an ML model of the study of adsorption in HSE06 (starting from r²SCAN's structures) gives the (11-20) facet of Rh51Ni17Y2Sr6 (R-3m) an O adsorption energy (HSE06) of -0.64 eV.

an ML model of a dielectric-dependent hybrid with spin–orbit coupling predicts that La0.5Bi0.5GaO3/Sr0.5Pb0.5TiO3 on KTaO3(001) (remark: this method failed a lab check) has a hole barrier from La0.5Bi0.5GaO3 into Sr0.5Pb0.5TiO3 of -0.34 eV.

ML-r²SCAN+U+rVV10 predicts that SbOF3 (P-42_1m) has a modulus of elasticity in shear of 26.7 GPa.

ML-HSE06 hybrid DFT predicts that the (103) facet of CaSr2F6 (I4/mmm) (from the bulk band edges) has a VBM depth below vacuum of 9.44 eV.

ML-r2SCAN meta-GGA gives the (110) surface of Mo4GeS2 (Cmcm) an E_vac − EF of 4.34 eV.

ML-r2SCAN meta-GGA predicts that Ta2MgO5 (Cmc2_1) (remark: without LO-TO splitting) has a highest Γ-point phonon frequency of 818 cm-1.

ML-r²SCAN with HSE06 band edges gives Zr2Cu deposited on 4H-SiC(000-1) (remark: this method failed a lab check) a Schottky barrier height for electrons of 1.30 eV.

ML-r2SCAN meta-GGA predicts that the (116) facet of Ti2PdS4 (I-4m2) has an E_vac − EF of 5.36 eV.

ML-G0W0 with spin-orbit coupling gives HfZr2O5F2 (Cmme) a predicted energy band gap of 6.46 eV.

ML-r²SCAN with HSE06's shift predicts that 58.2ZrO2–29.1Al2O3–12.8Nb2O5 glass (mol%) (remark: a learned potential made the glass; this method failed a lab check) has a predicted Tauc bandgap Eg of 4.50 eV.

ML-r2SCAN meta-GGA gives VGe2 deposited on 3C-SiC(110) an interface energy per unit area of 2.41 J/m2.

ML-r²SCAN with HSE06 band edges predicts that S vacancy in La2Ag2O2TeS (P4mm) (remark: further charges may be stable) has an ε(+/0) − Ev of 0.33 eV.